These calculated values have been blurred a little, so none is exact

quartz-type GeO2, interstitial Be [+2]; approximate r2SCAN; migration barrier (along [0 0 1]): 0.71 eV
diamond cubic Si (Fd-3m), Pt_Si-H_i pair; approximate HSE06; 0/-1 level relative to the VBM: 0.62 eV
α-quartz SiO2 (P3221), As on Si's site next to Zr on Si's site; approximate HSE06; neutral complex dissociation energy: 0.2 eV
SiC (F-43m), interstitial Sn in the +2 charge state, 3C; approximate r2SCAN (remark: The final single points moved r2SCAN's barrier by +0.29 eV, so it depends on the k-points, or on which electronic state a run finds; In r2SCAN another form that isn't compact lies up to 0.3 eV below the one that the barrier counts from; At the lowest form or the saddle a carrier is only weakly bound, and spreads over much of the supercell; At the highest saddle the closed shell isn't the lowest electronic state); migration enthalpy (in all three dimensions): 3.86 eV
tungstenite (WS2) (P63/mmc), N on S's site next to Re on W's site; approximate HSE06 (remark: the donor level of Re_W is probably too deep); binding energy for all-neutral constituents: 1.53 eV
W (Im-3m), Sn migration by the vacancy mechanism, bcc, on W's site, paired with a vacancy of W; approximate r2SCAN; migration energy (in all three dimensions): 2.19 eV
wurtzite AlN (P63mc), O_N-Zr_Al complex; approximate HSE06; ε(+1/0) above the valence band maximum: 4.72 eV
2H-MoS2 (P63/mmc), Cl substituting for S immediately neighbouring Ta occupying one Mo site; approximate HSE06; Fermi-level-dependent binding energy at mid-gap: 0.51 eV
β-Ga2O3, Ca on Ga's site next to Fe on Ga's site; approximate HSE06; ε(0/-1) measured down from the conduction band edge: 3.3 eV
TiO2 (I41/amd), interstitial N diffusion, anatase, charge +3; approximate HSE06; activation energy for migration (in all three dimensions): 1.56 eV
c-In2O3, complex of Hf on the In site and an In vacancy; approximate HSE06 (remark: the host may rearrange around Hf_In–v_In(+1)); charge-conserving binding energy for Hf_In(+1) + v_In(0) → Hf_In–v_In(+1): 0.18 eV
rock-salt MgO, nearest-neighbour pair of a single Ti atom replacing Mg and a single Mg vacancy; approximate HSE06; pair binding energy (Ti_Mg(+2) + v_Mg(-2) → Ti_Mg–v_Mg(0)): 2.09 eV